According to ML-r²SCAN+rVV10 with HSE06 band edges, W(110) on ZrO2(111) (baddeleyite structure) has a Schottky barrier Φn of 1.30 eV.

According to ML-r²SCAN+rVV10 with HSE06 band edges, the Co (0001)/Na₂O (110) interface has a Schottky barrier Φn of 0.57 eV.

According to ML-r²SCAN+rVV10 with HSE06 band edges, the Re (0001)/Na₂O (111) interface has a Schottky barrier Φn of 2.60 eV.

At the ML-r²SCAN+rVV10 with HSE06 band edges level, Rh(111) on MgGa2O4(001) (spinel structure) shows a Schottky barrier Φn of 1.90 eV.

At the ML-r²SCAN+rVV10 with HSE06 band edges level, the Sc (0001)/SrO (001) interface shows a Schottky barrier Φn of 0.48 eV.

At the ML-r²SCAN+rVV10 with HSE06 band edges level, the Ag (001)/Si-terminated La₂SiO₅ (010) interface shows a Schottky barrier Φn of 2.30 eV.

According to ML-r²SCAN+rVV10 with HSE06 band edges, TiAl(101) on BeO(10−10) (wurtzite structure) has a Schottky barrier Φn of 4.84 eV.

At the ML-r²SCAN+rVV10 with HSE06 band edges level, Pt3Sn(111) on Na2O(111) (antifluorite structure) shows a Schottky barrier Φn of 2.28 eV.